* Sn(SH)2S (Imm2): ML-r²SCAN+rVV10 shifted to the HSE06 gap optical anisotropy Δn in the long-wavelength limit 0.098
* B10H11NSe4S (P-1): ML-r²SCAN+rVV10 shifted to the HSE06 gap optical anisotropy Δn in the long-wavelength limit 0.180
* Ta₂CaRa₃O₉ (#147): ML-r²SCAN shifted to the HSE06 gap + spin-orbit coupling optical anisotropy Δn in the long-wavelength limit 0.027
* BaGeO₄H₂ (#2): ML-r²SCAN shifted to the HSE06 gap optical anisotropy Δn in the long-wavelength limit 0.030
* TiAlLaSrO₆ (#82): ML-r²SCAN shifted to the HSE06 gap optical anisotropy Δn in the long-wavelength limit 0.0136
* KSrVO4 (Pna21): ML-r²SCAN shifted to the HSE06 gap optical anisotropy Δn in the long-wavelength limit 0.0173
* BiBaBS₄ (#11): ML-r²SCAN shifted to the HSE06 gap optical anisotropy Δn in the long-wavelength limit 0.117
* VGa₂NiO₆ (#15): ML-r²SCAN+U shifted to the HSE06 gap optical anisotropy Δn in the long-wavelength limit 0.150
* HoTlS₂ (#166): ML-r²SCAN shifted to the HSE06 gap optical anisotropy Δn in the long-wavelength limit 0.076
* C14H12N2O3Se (P-1): ML-r²SCAN+rVV10 shifted to the HSE06 gap optical anisotropy Δn in the long-wavelength limit 0.44
* C₁₃H₁₆AgFN₂ (#2): ML-r²SCAN+rVV10 shifted to the HSE06 gap optical anisotropy Δn in the long-wavelength limit 0.205
* Ba2ErRuO6 (P-1): ML-r²SCAN shifted to the HSE06 gap optical anisotropy Δn in the long-wavelength limit 0.0176
* C₁₄H₁₃N₃B (#4): ML-r²SCAN+rVV10 shifted to the HSE06 gap optical anisotropy Δn in the long-wavelength limit 0.35
* C₂H₁₂AlN₂O₁₁P₃ (#2): ML-r²SCAN+rVV10 shifted to the HSE06 gap optical anisotropy Δn in the long-wavelength limit 0.0231
* Ti4Ge2Se3N6O12 (P21/c): ML-r²SCAN+rVV10 shifted to the HSE06 gap optical anisotropy Δn in the long-wavelength limit 0.217
* Ag₁₄Ga₇Tl₇Mg₂TeSe₂₉ (#156): ML-r²SCAN+rVV10 shifted to the HSE06 gap optical anisotropy Δn in the long-wavelength limit 0.089
* Pd₆Ni₂Na₃K₃O₁₆ (#12): ML-r²SCAN+U shifted to the HSE06 gap optical anisotropy Δn in the long-wavelength limit 0.34
* AuLa₃O₆ (#2): ML-r²SCAN shifted to the HSE06 gap optical anisotropy Δn in the long-wavelength limit 0.237
* Nb₂TlPS₁₀ (#7): ML-r²SCAN+rVV10 shifted to the HSE06 gap optical anisotropy Δn in the long-wavelength limit 0.187
* MnCoGe₂O₆ (#15): ML-r²SCAN+U shifted to the HSE06 gap optical anisotropy Δn in the long-wavelength limit 0.054
* In₄Y₈H₁₅N₃O₄ (#1): ML-r²SCAN+rVV10 shifted to the HSE06 gap optical anisotropy Δn in the long-wavelength limit 0.097
* Sr3V4(PO4)6 (P21): ML-r²SCAN+U shifted to the HSE06 gap optical anisotropy Δn in the long-wavelength limit 0.037
* AlSc₂NaS₅ (#36): ML-r²SCAN shifted to the HSE06 gap optical anisotropy Δn in the long-wavelength limit 0.079
* VMgCsBr₆ (#5): ML-r²SCAN+U+rVV10 shifted to the HSE06 gap optical anisotropy Δn in the long-wavelength limit 0.029